These calculated values have been blurred a little, so none is exact.

With approximate PBE0, the binding energy for (Ga(Hf)-Y(Zr))•• from Ga(Hf)• + Y(Zr)• (energy cost of separating the pair) for a pair made of an yttrium-on-zirconium substitution and a gallium-on-hafnium substitution (YZr–GaHf) in monoclinic ordered Hf0.5Zr0.5O2 (Pc, ordered alloy phase) (remark: the host may rearrange around Ga_Hf–Y_Zr(+2); the host may rearrange around Ga_Hf(+1); the host may rearrange around Y_Zr(+1)) is about 1.0 eV.
The binding energy for (V(Si)-Li(i))• from V(Si)× + Li(i)• (energy cost of separating the pair) that approximate HSE assigns to a pair made of an interstitial lithium atom and a silicon vacancy (Li(i)–V(Si)) in diamond cubic silicon (Fd-3m) is 0.14 eV.
Evaluating the binding energy for neutral defects (energy cost of separating the pair) for a pair made of an interstitial hydrogen atom and an interstitial hydrogen atom (H(i)–H(i)) in cubic scandium oxide with approximate HSE gives 3.6 eV.
The short answer is that the approximate r²SCAN dopant energy on the N lattice site in the second GaN atomic layer from the interface, relative to the primary interface site for the In0.25Ga0.75N/GaN(0001) heterojunction with an interfacial Sb_N defect (at a coverage of 2.85 × 10¹⁴ atoms cm⁻²) is 0.46 eV.
Within the approximate r²SCAN approximation, the band offset shift (In0.5Al0.5P − In0.5Ga0.5P) for the In0.5Al0.5P/In0.5Ga0.5P(001) heterojunction with an interfacial H interstitial (at a coverage of 1.55 × 10¹⁴ atoms cm⁻²) takes the value -0.04 eV.
Density functional theory with approximate r²SCAN puts the solute energy relative to the main interface site (Ge site, second atomic layer on the Ge side) for Tl substituting for Ge or Si at the interface between Si0.5Ge0.5 and the Ge(001) substrate (at a coverage of 1.55 × 10¹⁴ atoms cm⁻²) (remark: the alloy is an ordered stand-in) at about 0.00 eV.
Question: For a pair made of a nitrogen-on-oxygen substitution and an aluminum-on-zirconium substitution (NO–AlZr) in monoclinic ordered Hf0.5Zr0.5O2 (Pc, ordered alloy phase), what is the metastable trap level Et − Ev (−1/0) in approximate r²SCAN? Answer: 1.8 eV.
The approximate HSE result for the binding energy for neutral defects (energy cost of separating the pair) of Be on Ga's site next to a vacancy of Ga in zinc-blende GaSb (F-43m) (remark: Be_Ga–v_Ga(-1) may not be converged) is about -0.1 eV.
